ML-r²SCAN with HSE06 band edges predicts that Cu on La's site in LaFe2O2 (space group I41/amd) (remark: further charges may be stable) has a transition level above valence band (+1/0) of 0.22 eV.

ML-r²SCAN with HSE06 band edges predicts that an I atom occupying a Se lattice site in arsenic triselenide (space group Cc, #9) (remark: further charges may be stable) has a transition level above valence band (+1/0) of 1.08 eV.

ML-r²SCAN with HSE06 band edges gives a Br atom occupying an O lattice site in In2O5Sr2 (space group C2/m, #12) (remark: further charges may be stable) a transition level above valence band (+1/0) of 3.02 eV.

ML-r²SCAN with HSE06 band edges gives a Tc atom occupying a Sm lattice site in C2CsO6Sm (space group C2/c, #15) (remark: further charges may be stable; 4f levels left out) a transition level above valence band (+1/0) of 1.71 eV.

ML-HSE06 predicts that interstitial H in Ba2O6TiZr (space group Fm-3m, #225) (remark: further charges may be stable) has a transition level above valence band (+1/0) of 3.70 eV.

ML-r²SCAN+rVV10 with HSE06 band edges predicts that an Y atom occupying a Cd lattice site in CdInSbTe (space group R3m, #160) (remark: further charges may be stable) has a transition level above valence band (+1/0) of 0.81 eV.

ML-r²SCAN with HSE06 band edges gives a P vacancy in Cs2MgP2S6 (space group P21/c, #14) (remark: further charges may be stable) a transition level above valence band (+1/0) of 2.02 eV.

ML-DD-RSH-CAM predicts that a Tb atom occupying a Li lattice site in GaLiO8W2 (space group P2/c, #13) (remark: further charges may be stable; 4f levels left out) has a transition level above valence band (+1/0) of 4.98 eV.

ML-HSE06 gives interstitial Na in Na2Se (space group Fm-3m) (remark: further charges may be stable) a transition level above valence band (+1/0) of 2.98 eV.

ML-r²SCAN with HSE06 band edges gives a F vacancy in boron trifluoride (space group Cmcm, #63) (remark: further charges may be stable) a transition level above valence band (+1/0) of 6.39 eV.

ML-HSE06 gives a F atom occupying a Se lattice site in potassium tetraselenoantimonate (space group I-43m, #217) (remark: further charges may be stable) a transition level above valence band (+1/0) of 1.24 eV.

ML-HSE06 predicts that an O vacancy in BeO8TiV2 (space group P2/m, #10) (remark: further charges may be stable) has a transition level above valence band (+1/0) of 3.39 eV.

ML-r²SCAN with HSE06 band edges predicts that a H vacancy in BaH6Ti (space group R-3m, #166) (remark: further charges may be stable) has a transition level above valence band (+1/0) of 2.01 eV.

ML-HSE06 gives Cl on O's site in C9H7BrN2O (space group P21/c) (remark: further charges may be stable) a transition level above valence band (+1/0) of 1.44 eV.

ML-r²SCAN with HSE06 band edges predicts that V on S's site in AgMg2GaS4 (space group I-42m) (remark: further charges may be stable) has a transition level above valence band (+1/0) of 1.62 eV.

ML-r²SCAN with HSE06 band edges gives a Fe atom occupying a Zn lattice site in CaO3Zn2 (space group Immm, #71) (remark: further charges may be stable) a transition level above valence band (+1/0) of 2.44 eV.

ML-r²SCAN+rVV10 with HSE06 band edges predicts that a S vacancy in S11Se6W9 (space group C2/m, #12) (remark: further charges may be stable) has a transition level above valence band (+1/0) of 0.27 eV.

ML-r²SCAN with HSE06 band edges gives interstitial In in Ca3InP3 (space group Pnma) (remark: further charges may be stable) a transition level above valence band (+1/0) of 1.40 eV.

ML-r²SCAN+rVV10 with HSE06 band edges gives Tm on Ba's site in BaLaAgS3 (space group Cmcm) (remark: further charges may be stable; 4f levels left out) a transition level above valence band (+1/0) of 2.52 eV.

ML-HSE06 predicts that a F atom occupying an O lattice site in boron oxide (space group P32, #145) (remark: further charges may be stable) has a transition level above valence band (+1/0) of 5.85 eV.

ML-HSE06 gives a Tb atom occupying a Cd lattice site in CdHgO8Re2 (space group C2/m, #12) (remark: further charges may be stable; 4f levels left out) a transition level above valence band (+1/0) of 2.93 eV.

ML-DD-RSH-CAM predicts that a F atom occupying an O lattice site in gurimite (barium orthovanadate) (remark: further charges may be stable) has a transition level above valence band (+1/0) of 3.80 eV.

ML-r²SCAN+rVV10 with HSE06 band edges gives a Se-on-Be antisite defect in BeMgSe2 (space group P-4m2, #115) (remark: further charges may be stable) a transition level above valence band (+1/0) of 0.80 eV.

ML-HSE06 gives I on Te's site in CaTe3 (space group P-421m) (remark: further charges may be stable) a transition level above valence band (+1/0) of 1.08 eV.

ML-r²SCAN with HSE06 band edges predicts that Nb on Ti's site in TiO2 (space group I41/amd) (remark: further charges may be stable) has a transition level above valence band (+1/0) of 3.65 eV.

ML-DD-RSH-CAM gives the K self-interstitial in potassium lanthanum hexacyanoferrate(II) (space group P-31c, #163) (remark: further charges may be stable) a transition level above valence band (+1/0) of 5.75 eV.

ML-r²SCAN with HSE06 band edges predicts that a W atom occupying a Li lattice site in CaCeLi2S4 (space group P2/m, #10) (remark: further charges may be stable) has a transition level above valence band (+1/0) of 1.87 eV.

ML-r²SCAN with HSE06 band edges predicts that a Co atom occupying an Ag lattice site in AgBi2KS4 (space group Cmc21, #36) (remark: further charges may be stable) has a transition level above valence band (+1/0) of 1.14 eV.

ML-r²SCAN with HSE06 band edges predicts that a F vacancy in F3O9RbS3Tl2 (space group P-1, #2) (remark: further charges may be stable) has a transition level above valence band (+1/0) of 2.65 eV.

ML-HSE06 predicts that the Ra self-interstitial in Bi2O11Ra6 (space group I-4, #82) (remark: further charges may be stable) has a transition level above valence band (+1/0) of 2.24 eV.

ML-r²SCAN with HSE06 band edges predicts that a F atom occupying a S lattice site in arsenopyrite-type FeSSb (remark: further charges may be stable) has a transition level above valence band (+1/0) of 0.50 eV.

ML-HSE06 gives a F atom occupying an O lattice site in lithium metaborate (space group R-3m, #166) (remark: further charges may be stable) a transition level above valence band (+1/0) of 5.27 eV.